These calculated values have been blurred a little, so none is exact

When Si on Al's site next to Si on Al's site in zinc-blende AlAs (F-43m) is calculated with approximate HSE06 hybrid DFT, the Eb for neutral defects (positive means attraction) is 0.34 eV.

When the Ti-Ga pair (TiAl–GaAl) in wurtzite AlN (No. 186) is calculated with approximate HSE06 hybrid DFT, the (+/0) charge transition level above the VBM is 3.49 eV.

We ran approximate HSE06 hybrid DFT on the H-vacancy pair (H(i)–V(Si)) in β-Si3N4 (remark: the host may rearrange around v_Si–H_i(+1); v_Si can rearrange into a lower defect) and found that its Eb for (V(Si)–H(i))⁺ from V(Si)⁰ + H(i)⁺ (positive means attraction) is 1.64 eV.

When the Li-Ga pair (LiZn–GaZn) in InGaZnO4 (No. 10) (chemically ordered alloy) is calculated with approximate HSE06 hybrid DFT, the (+/0) charge transition level above the VBM is 0.43 eV.

We ran approximate r2SCAN meta-GGA on Ti migration by the interstitial mechanism in GaP (F-43m) (zinc-blende, charge +1, unpaired electrons: 3) and found that its E_mig for 3D diffusion is 2.09 eV.

We ran approximate HSE06 hybrid DFT on the Cl-C pair (Cl(i)–C(Si)) in Si-I (remark: the host may rearrange around C_Si–Cl_i(0)) and found that its (+/0) charge transition level above the VBM is 1.02 eV.

When N on O's site next to Si on Zr's site in monoclinic ZrO2 (P21/c) is calculated with approximate HSE06 hybrid DFT, the Eb for (N(O)–Si(Zr))²⁺ from N(O)²⁺ + Si(Zr)⁰ (positive means attraction) is 2.17 eV.

We ran approximate HSE06 hybrid DFT on the S-Hf pair (SO–HfSi) in quartz (SiO2) (No. 154) (remark: Hf_Si–S_O(+3) may not be converged; S_O(+2) may not be converged; the host may rearrange around S_O(+2)) and found that its Eb for (Hf(Si)–S(O))³⁺ from Hf(Si)⁰ + S(O)²⁺ + h⁺ (positive means attraction) is 2.9 eV.

We ran approximate HSE06 hybrid DFT on the Sr-Nb pair (SrHf–NbHf) in monoclinic HfO2 (No. 14) and found that its Eb for (Nb(Hf)–Sr(Hf))²⁻ from Nb(Hf)⁰ + Sr(Hf)²⁻ (positive means attraction) is 0.47 eV.

When the C-C pair (C(i)–C(i)) in 4H-SiC is calculated with approximate HSE06 hybrid DFT, the Eb for (C(i)–C(i))²⁺ from C(i)⁺ + C(i)⁺ (positive means attraction) is 3.31 eV.

We ran approximate r2SCAN meta-GGA on F migration by the interstitial mechanism in HfSiO4 (I41/amd) (zircon-type, charge +1) and found that its migration energy along [1 0 0] is 1.61 eV.

When Y on La's site next to interstitial H in hexagonal La2O3 (P-3m1) is calculated with approximate HSE06 hybrid DFT, the Eb for neutral defects (positive means attraction) is 0.42 eV.

We ran approximate HSE06 hybrid DFT on the Ga-As pair (GaGe–AsGe) in rutile GeO2 (remark: at or just beyond a band edge in HSE06) and found that its (0/2-) charge transition level above the VBM is 3.83 eV.

When Cu(i) diffusion in TiO2 (No. 141) (anatase, 1+ charge state) is calculated with approximate HSE06 hybrid DFT, the E_mig for 3D diffusion is 0.45 eV.

We ran approximate HSE06 hybrid DFT on the vacancy-Nb pair (VSn–NbSn) in rutile SnO2 (No. 136) (remark: the host may rearrange around Nb_Sn–v_Sn(0); Nb_Sn–v_Sn can rearrange into a lower defect; v_Sn(0) can rearrange into a lower defect; the host may rearrange around v_Sn(0); v_Sn can rearrange into a lower defect) and found that its Eb for Fermi energy at mid-gap (positive means attraction) is 1.64 eV.

When the Ga-Mg pair (Ga(i)–Mg(Ga)) in beta-Ga2O3 (No. 12) is calculated with approximate HSE06 hybrid DFT, the Eb for neutral defects (positive means attraction) is 4.06 eV.

We ran approximate HSE06 hybrid DFT on the vacancy-N pair (VS–NS) in tungstenite (WS2) (No. 194) and found that its Eb for neutral defects (positive means attraction) is 0.28 eV.

When the H-vacancy pair (H(i)–V(Si)) in zircon (ZrSiO4) is calculated with approximate HSE06 hybrid DFT (remark: v_Si can rearrange into a lower defect), the Eb for (V(Si)–H(i))³⁻ from V(Si)⁴⁻ + H(i)⁺ (positive means attraction) is 3.5 eV.

We ran approximate HSE06 hybrid DFT on As on Ga's site next to O on As's site in zinc-blende GaAs (F-43m) (remark: at or just beyond a band edge in HSE06) and found that its (-/3-) charge transition level above the VBM is 1.07 eV.

We ran approximate HSE06 hybrid DFT on the vacancy-Mg pair (VN–MgGa) in wurtzite GaN and found that its Eb for Fermi energy at the valence band edge (positive means attraction) is 1.44 eV.

We ran approximate r2SCAN meta-GGA on B(i) diffusion in InP (No. 216) (zinc-blende, 1+ charge state) and found that its E_mig for 3D diffusion is 0.91 eV.

When La(i) diffusion in MoS2 (No. 194) (bulk 2H, 3+ charge state) is calculated with approximate r2SCAN meta-GGA (remark: r2SCAN's barrier changed by -0.38 eV from the smaller supercell to the larger, so it may not be converged in the cell's size), the migration barrier in the (0 0 1) plane is 1.59 eV.

When the F-F pair (FO–FO) in Si2N2O (No. 36) is calculated with approximate HSE06 hybrid DFT, the Eb for (F(O)–F(O))²⁻ from F(O)⁻ + F(O)⁻ (positive means attraction) is -0.91 eV.

When Ru migration by the interstitial mechanism in Sc2O3 (Ia-3) (bixbyite, charge +1, unpaired electrons: 1) is calculated with approximate r2SCAN meta-GGA, the E_mig for 3D diffusion is 1.93 eV.

We ran approximate HSE06 hybrid DFT on the N-F pair (NO–FO) in theta-Al2O3 and found that its Eb for neutral defects (positive means attraction) is 4.35 eV.

We ran approximate HSE06 hybrid DFT on the Sc-Ga pair (ScMg–GaMg) in MgO (No. 225) and found that its Eb for neutral defects (positive means attraction) is 0.64 eV.

When vacancy-assisted diffusion of substitutional Te on As sites in InGaAs2 (No. 115) (ordered zinc-blende, 2+ charge state) is calculated with approximate r2SCAN meta-GGA (remark: The guest and the vacancy have formal charges of one sign, so they may repel, and be kept together only by the definition; In r2SCAN, at the highest saddle, a mostly filled level lies 0.22 eV above the host's conduction edge, so with that method's gap the defect may not hold this charge there), the migration barrier in the (0 0 1) plane is 2.59 eV.

When As on Si's site next to Sb on Si's site in zinc-blende SiGe (F-43m) (an ordered alloy) is calculated with approximate HSE06 hybrid DFT, the Eb for neutral defects (positive means attraction) is 0.1 eV.

When the vacancy-Be pair (VN–BeB) in BN (No. 216) is calculated with approximate HSE06 hybrid DFT (remark: v_N can rearrange into a lower defect), the Eb for (Be(B)–V(N))⁻ from Be(B)⁻ + V(N)⁰ (positive means attraction) is 0.59 eV.

When Mn(i) diffusion in BAs (No. 216) (zinc-blende, neutral charge state, unpaired electrons: 3) is calculated with approximate r2SCAN meta-GGA, the E_mig for 3D diffusion is 1.7 eV.

We ran approximate HSE06 hybrid DFT on Cl on Te's site next to a vacancy of Cd in zinc-blende CdTe (F-43m) and found that its Eb for (Cl(Te)–V(Cd))⁻ from Cl(Te)⁺ + V(Cd)²⁻ (positive means attraction) is 1.12 eV.

When the Cu-Cl pair (CuZn–ClO) in B4 ZnO is calculated with approximate HSE06 hybrid DFT, the Eb for Fermi energy at the conduction band edge (positive means attraction) is 0.77 eV.